Approximate values from a learned model for possibly hypothetical materials

## V(110) in contact with Ca-terminated CaSnO3(010)
ML-r2SCAN+rVV10 with HSE06 band edges results
electron Schottky barrier: -0.06 eV

## In(101) on NaF(110) (rock salt structure)
ML-r2SCAN+rVV10 with HSE06 band edges results
electron Schottky barrier: 2.86 eV

## Fe(110) in contact with CuAlO2(01−12)
ML-r2SCAN+rVV10 with HSE06 band edges results
electron Schottky barrier: 1.74 eV